Within ML-DFT (r2SCAN), tetragonal Au6Ga15Ir3Mg5Mn (I4/mmm, no. 139) is found to have a bulk modulus of 102 GPa.
Within ML-r2SCAN+rVV10, CsAgZnSe2 (Cmme) is found to have a valence-band hole effective mass of 0.8 m₀.
amorphous zinc silicon gallium tungsten oxide (Zn0.36Si0.32Ga0.22W0.1O1.63) was studied in ML-DFT (r2SCAN) (remark: a learned potential made the glass), where its low-frequency dielectric constant equals 9.
a stack with a mixed oxide of germanium (50%) and vanadium (50%) between amorphous SiO2 and amorphous HfO2 at a coverage of 10.9×10¹⁴ cations/cm² was studied in ML-DFT (r2SCAN) (remark: a learned potential made the glass; this method failed a lab check; the HfO2 is largely crystalline), where its threshold voltage shift ΔVth equals -0.18 V.
Within ML-DFT (r2SCAN), largely disordered AlY on amorphous HfO2 (remark: a learned potential made the glass; this method failed a lab check) is found to have a Φm,eff of 3.3 eV.
The (011) surface of Hg2SiSe4 (Pc) was studied in ML-r2SCAN+rVV10, where its ionisation energy equals 5.8 eV.
A C-for-As substitution (CAs) in orthorhombic As2Te3 (Pnma, no. 62) (Δμ at the growth limit of lowest defect ΔHf) was studied in ML-r2SCAN+rVV10 with HSE06 band edges (remark: further charges may be stable), where its formation energy ΔEf with the Fermi level at the center of the bandgap equals 2.5 eV.
amorphous As46S8Sb6Te40 was studied in an ML model of a learned potential, where its volumetric mass density equals 5.1 g/cm3.
Within ML-DFT-PBEsol, tetragonal FeNi6Rh (P4/mmm, no. 123) is found to have a room-temperature resistivity of 3.5 μΩ-cm.
In0.25Ga0.75P0.1875Sb0.8125/In0.125Al0.875Sb on In0.125Al0.875Sb(110) was studied in ML-HSE06 + SOC (remark: this method failed a lab check), where its CBM of In0.125Al0.875Sb relative to In0.25Ga0.75P0.1875Sb0.8125 equals 1.0 eV.
the InAs0.1875P0.8125/InAs0.0625P0.9375 heterojunction, (110) orientation, at the in-plane lattice constant of GaAs was studied in ML-HSE06 + SOC (remark: this method failed a lab check), where its CBM of InAs0.0625P0.9375 relative to InAs0.1875P0.8125 equals 0.1 eV.
Within an ML model of a learned potential, amorphous Se78Mg12Ta10 oxide is found to have a volumetric mass density of 4.0 g/cm3.
Within ML-r2SCAN+rVV10 on a learned potential's paths, Te hopping between interstitial positions in cubic ordered Cd0.75Zn0.25Te (P-43m, no. 215) (path: the easiest) is found to have a migration energy of 0.2 eV.
Within ML-r2SCAN+rVV10 with HSE06 band edges, hexagonal ZnS(0001)A [4H polytype] on a trigonal CaMg2Bi2(0001) substrate is found to have a VBM of ZnS relative to CaMg2Bi2 of -2.4 eV.
A Ga-for-Cd substitution (GaCd) in cubic ordered Hg0.25Cd0.75Te (P-43m, no. 215) was studied in ML-r2SCAN+rVV10 with HSE06 band edges (remark: further charges may be stable), where its E(0/-) - E_VBM equals 1.3 eV.
Within ML-DFT (r2SCAN), Ca2TaPb2O4 (P2/c) is found to have a formation energy from the elements of -2.4 eV per atom.